Estimated by a model fitted to DFT

| Crystal | Space group | Case | Theory | Result |
|---|---|---|---|---|
| zinc-blende SiGe | F-43m | Ag on Si's site next to Hf on Ge's site, an ordered alloy | surrogate HSE06 | pair binding energy at total charge -1 0.55 eV |
| monoclinic HfO2 | - | Mn at a site normally held by Hf next to an extra C atom between lattice sites | ML-estimated HSE06 | binding energy for Mn_Hf(-1) + C_i(+4) → Mn_Hf–C_i(+3) 2.25 eV |